# A fitted model's guesses for possibly hypothetical materials (not first-principles results)

ML-DFT-r2SCAN run on Mn₃InGa₃Ru₉ [Pmmm, no. 47] finished: reflectance at a wavelength of 650 nm = 59.2 %